Surrogate-model predictions

W(110) coating on B-terminated MgB2(10−14) (aluminium diboride structure) | ML-r2SCAN+rVV10 (remark: this method has passed no lab check, and failed one on pairs that react) | W_sep: 3.55 J m⁻²